Neural-network predictions.

When cubic CaF₂(111) with a trigonal Co₂AlSi₂(112̄0) overlayer is calculated with ML-r2SCAN+rVV10 with HSE06 band edges (remark: this method failed a lab check), the φBn is 3.36 eV.
When cubic Cu₃NbS₄(110) with a hexagonal Mg(0001) overlayer is calculated with ML-r2SCAN+rVV10 with HSE06 band edges (remark: this method failed a lab check), the φBn is 0.73 eV.
We ran ML-r2SCAN+rVV10 with HSE06 band edges on Fm-3m TiN(100) on F-43m ScPdSb(100) (remark: this method failed a lab check) and found that its φBn is 0.39 eV.
We ran ML-r2SCAN+rVV10 with HSE06 band edges on rhombohedral Al₂O₃(011̄2) with a cubic VIr₃(100) overlayer (remark: this method failed a lab check) and found that its φBn is 3.93 eV.
We ran ML-r2SCAN+rVV10 with HSE06 band edges on cubic KCl(100) with a hexagonal NdGa₂(0001) overlayer (remark: this method failed a lab check; 4f levels left out) and found that its φBn is 0.77 eV.
We ran ML-r2SCAN+rVV10 with HSE06 band edges on monoclinic InNbO₄(010) with a monoclinic Ni₃Sn₄(100) overlayer (remark: this method failed a lab check) and found that its φBn is 1.24 eV.
We ran ML-r2SCAN+rVV10 with HSE06 band edges on Pm-3m Ba3SnO(110) on I-42d CuInTe2(001) (remark: this method failed a lab check) and found that its φBn is 0.47 eV.
We ran ML-r2SCAN+rVV10 with HSE06 band edges on cubic BN(110) with a cubic ScPt₃(100) overlayer (remark: this method failed a lab check) and found that its φBn is 3.02 eV.